Surrogate-model predictions

At the ML-estimated HSE level, a titanium–zirconium defect pair (Ti_Zr–Zr_O) in monoclinic O2Zr (P21/c, monoclinic) shows a binding energy (positive if they attract) (Ti_Zr(0) + Zr_O(+3) → Ti_Zr–Zr_O(+3)) of 1.7 eV.
At the ML-predicted HSE level, In on Be's site next to interstitial Ni in wurtzite BeO (P63mc) (remark: shallow levels aren't counted) shows a transition level above valence band (+2/+1) of 3.58 eV.
According to estimated HSE, a tantalum–manganese defect pair (Ta_Zr–Mn_i) in ordered Hf0.5Zr0.5O2 (Pc, monoclinic) (ordered alloy phase) (remark: shallow levels aren't counted) has a transition level above valence band (+5/+4) of 1.32 eV.
At the estimated HSE level, a hafnium–selenium defect pair (Hf_Y–Se_O) in cubic O3Y2 (Ia-3, cubic) shows a binding energy (positive if they attract) (Hf_Y(-1) + Se_O(0) → Hf_Y–Se_O(-1)) of 0.79 eV.
At the estimated HSE level, an indium–scandium defect pair (In_Si–Sc_Si) in Si (remark: shallow levels aren't counted) shows a transition level below conduction band (+1/0) of 0.97 eV.
At the ML-estimated HSE level, a barium–fluorine defect pair (Ba_Hf–F_O) in HfO4Si (I41/amd, tetragonal) shows a binding energy (positive if they attract) (Fermi level at the conduction band's bottom) of -0.04 eV.
At the ML-predicted HSE level, a germanium–chromium defect pair (Ge_Si–Cr_i) in beta-N4Si3 shows a binding energy (positive if they attract) (Fermi level at the valence band's top) of 0.01 eV.
According to ML-estimated HSE, a copper–titanium defect pair (Cu_Ga–Ti_Ga) in gallium arsenide GaAs has a binding energy (positive if they attract) (Fermi level at the conduction band's bottom) of 0.1 eV.
According to ML-HSE, a carbon–sodium defect pair (C_i–Na_i) in α-OSn (P4/nmm, tetragonal) (remark: shallow levels aren't counted) has a transition level below conduction band (+3/+1) of 0.44 eV.
At the estimated HSE level, a silicon–iron defect pair (Si_Mo–Fe_i) in 2H-MoS2 (P63/mmc, hexagonal) shows a binding energy (positive if they attract) (Si_Mo(-1) + Fe_i(+1) → Si_Mo–Fe_i(0)) of 1.93 eV.
At the ML-estimated HSE level, a carbon–cobalt defect pair (C_Ge–Co_i) in Ge shows a binding energy (positive if they attract) (between neutral defects) of -0.01 eV.
According to ML-predicted HSE, a calcium–gallium defect pair (Ca_W–Ga_W) in tungstenite (S2W) (P63/mmc, hexagonal) has a binding energy (positive if they attract) (between neutral defects) of 1.11 eV.
According to ML-HSE, W on Hf's site next to interstitial vanadium (V, which isn't a vacancy) in HfO2 (Pca21) (remark: shallow levels aren't counted) has a transition level above valence band (+5/+4) of 2.25 eV.
According to estimated HSE, a chlorine–niobium defect pair (Cl_O–Nb_La) in hexagonal La2O3 has a binding energy (positive if they attract) (Fermi level at mid-gap) of 0.36 eV.
According to estimated HSE, In on Ga's site next to Na on Ga's site in beta-Ga2O3 (C2/m) (remark: shallow levels aren't counted) has a transition level below conduction band (+1/0) of 3.56 eV.
According to ML-estimated HSE, a sulfur-on-phosphorus substitution neighboring vanadium at an interstitial site in indium phosphide InP has a binding energy (positive if they attract) (Fermi level at the valence band's top) of -1.1 eV.